Sr₃SiNi₁₀P₂ [C2/m, No. 12] by ML-r2SCAN => mean interband ε2 from 800 to 2500 nm 35
Ti₂MoMn [P4/mmm, No. 123] by ML-r2SCAN => mean interband ε2 from 800 to 2500 nm 51
MgCr₄FeN₃ [Fdd2, No. 43] by ML-r2SCAN => mean interband ε2 from 800 to 2500 nm 26
Pd₁₄AuBi [P2₁/m, No. 11] by ML-r2SCAN => mean interband ε2 from 800 to 2500 nm 59
Ca₃GaSn₃ [C2/m, No. 12] by ML-r2SCAN => mean interband ε2 from 800 to 2500 nm 21
PtMg3 [Pnma] by ML-r2SCAN => mean interband ε2 from 800 to 2500 nm 41
Yb₅ZrNb₃Ag₃Ru₂ [P1, No. 1] by ML-r2SCAN => mean interband ε2 from 800 to 2500 nm 48
Ni₉CuAl₂ [P4/mmm, No. 123] by ML-r2SCAN => mean interband ε2 from 800 to 2500 nm 54
LaBi₂Cu₂O₄S₂ [I4/mmm, No. 139] by ML-r²SCAN+rVV10 => mean interband ε2 from 800 to 2500 nm 2
Nd2Ti3Zn2In18Rh3 [P63/m] by ML-r2SCAN => mean interband ε2 from 800 to 2500 nm 51
Dy2Al [Pnma] by ML-r2SCAN => mean interband ε2 from 800 to 2500 nm 34
Ca₂Cu₄AsP₃ [P4̄m2, No. 115] by ML-r2SCAN => mean interband ε2 from 800 to 2500 nm 16
Zr₂Au₅Ge [Pbam, No. 55] by ML-r2SCAN => mean interband ε2 from 800 to 2500 nm 39
Hf4C3Bi2 [R-3m] by ML-r2SCAN => mean interband ε2 from 800 to 2500 nm 27
Pd2AgB [R-3m] by ML-r2SCAN => mean interband ε2 from 800 to 2500 nm 22
Nb₂Fe₃SiB₂ [I4, No. 79] by ML-r2SCAN => mean interband ε2 from 800 to 2500 nm 41